# Estimates from a network trained on simulations for known or invented materials (not simulated directly)

| formula | space group | case | functional | remark | result |
|---|---|---|---|---|---|
| Pu2Zn2AsPN2 | R-3m | - | ML-r2SCAN, quasi-harmonic to first order | - | direction-averaged linear expansion coefficient αL(300 K) computed with the r2SCAN functional 10.0 ppm/K |
| Na5Pr4Si4O16F | I-4 | Al on Si's site | ML-r2SCAN with HSE06 band edges | further charges may be stable; 4f levels left out | acceptor level (0/-1) above Ev 1.28 eV |
| Sr2BiHfO6 | I4/m | - | ML-r2SCAN | - | rigidity modulus 70 GPa |
| Bi4Te5Se | P2/m | - | ML-r2SCAN | - | electron band mass 0.181 m_e |
| Co2Si deposited on InP (110) | - | - | ML-r2SCAN | - | interfacial energy 1.37 J m⁻² |
| CaBaF4 | Pnnm | - | ML-r2SCAN+rVV10 | - | formation enthalpy -3.92 eV/atom |
| PdSb2 deposited on 6H-SiC (0001) | - | - | ML-r2SCAN | - | interfacial energy 1.69 J m⁻² |
| Ba2Mg2As2O | C2/m | at 300 K | ML-r2SCAN | - | isotopically pure lattice thermal conductivity 2.92 W/m-K |